ML-r2SCAN+rVV10 predicts that Va<sub>Bi</sub><sup>0</sup> in hexagonal Y<sub>3</sub>MgBi<sub>5</sub> in P6<sub>3</sub>/mcm (Bi-rich) has an energy of formation of 0.62 eV.
ML-r²SCAN gives Va<sub>O</sub><sup>0</sup> in monoclinic BNO<sub>4</sub> in P2<sub>1</sub>/c (O-rich) an energy of formation of 1.30 eV.
ML-r²SCAN gives a neutral Ti vacancy in Ti3OsIr in P4/mmm (Ti-rich) an energy of formation of 2.69 eV.
ML-r²SCAN predicts that Va<sub>Hf</sub><sup>0</sup> in triclinic HfTiRhIr in P1 (Hf-rich) has an energy of formation of 2.56 eV.
ML-r²SCAN gives Va<sub>V</sub><sup>0</sup> in orthorhombic AgSrVO<sub>4</sub> in Pnma (V-rich) an energy of formation of 12.27 eV.
ML-r²SCAN gives Va<sub>Nb</sub><sup>0</sup> in trigonal Nb<sub>5</sub>Ru<sub>4</sub>Cu<sub>4</sub> in P-3m1 (Nb-rich) an energy of formation of 2.08 eV.
ML-r²SCAN predicts that a neutral Be vacancy in La15LuSc3Be in R3m (Be-rich) has an energy of formation of 0.53 eV.
ML-r2SCAN+rVV10 predicts that Va<sub>Se</sub><sup>0</sup> in tetragonal Ca<sub>2</sub>HgSe<sub>2</sub> in P4/nmm (Se-rich) has an energy of formation of 3.69 eV.
ML-r²SCAN gives Va<sub>O</sub><sup>0</sup> in monoclinic Yb<sub>2</sub>SnNbO<sub>6</sub> in C2/m (O-rich) an energy of formation of 4.74 eV.
ML-r²SCAN predicts that a neutral Fe vacancy in Fe6Sn2Si in P-62m (Fe-rich) has an energy of formation of 0.66 eV.
ML-r²SCAN predicts that Va<sub>Ca</sub><sup>0</sup> in monoclinic CaSn(GaO<sub>3</sub>)<sub>2</sub> in Cc (Ca-rich) has an energy of formation of 10.80 eV.
ML-r²SCAN gives Va<sub>C</sub><sup>0</sup> in rhombohedral Hf<sub>4</sub>TaC<sub>2</sub> in R-3m (C-rich) an energy of formation of 3.04 eV.
ML-r²SCAN gives Va<sub>O</sub><sup>0</sup> in tetragonal ZrNbO<sub>4</sub> in I4<sub>1</sub>md (O-rich) an energy of formation of 6.30 eV.
ML-r2SCAN+rVV10 gives Va<sub>Se</sub><sup>0</sup> in triclinic Sb<sub>8</sub>Se<sub>9</sub>Te<sub>3</sub> in P-1 (Se-rich) an energy of formation of 1.59 eV.
ML-r²SCAN gives Va<sub>Ir</sub><sup>0</sup> in monoclinic CdIrO<sub>3</sub> in C2/m (Ir-rich) an energy of formation of 2.15 eV.
ML-r²SCAN predicts that Va<sub>Ru</sub><sup>0</sup> in cubic Zr<sub>6</sub>Ru<sub>7</sub>Ga<sub>16</sub> in Fm-3m (Ru-rich) has an energy of formation of 0.77 eV.